Properties predicted by machine learning for known or invented materials (not calculations).

At the ML-DFT-r2SCAN level, CaSr2 in No. 139 shows an RMS Fermi velocity of 4.19 ×10⁵ m/s.
According to ML-DFT-r2SCAN, Al2RuRh in No. 123 has an RMS Fermi velocity of 7.28 ×10⁵ m/s.
According to ML-DFT-r2SCAN, Ti3RuC in P-62m has an RMS Fermi velocity of 2.56 ×10⁵ m/s.
At the ML-DFT-r2SCAN level, Zn4Cu3Y2 in No. 69 shows an RMS Fermi velocity of 5.22 ×10⁵ m/s.
According to ML-DFT-r2SCAN, Sc3Ni2Au in P4/mmm has an RMS Fermi velocity of 5.78 ×10⁵ m/s.
According to ML-DFT-r2SCAN, Ba4Ru2Ga in C2/m has an RMS Fermi velocity of 2.96 ×10⁵ m/s.
According to ML-DFT-r2SCAN, Ga2Au5Ag4 in No. 12 has an RMS Fermi velocity of 9.7 ×10⁵ m/s.
According to ML-DFT-r2SCAN, Sn2AuRh in No. 51 has an RMS Fermi velocity of 7.20 ×10⁵ m/s.